An In-on-Te antisite defect in Al2 In6 Po3 Te9 [R-3m, #166] (defect formation energy minimized over growth conditions) was studied in ML-r2SCAN+rVV10 with HSE06 band edges (remark: further charges may be stable), where its formation energy with Fermi level in mid gap equals 1.4 eV.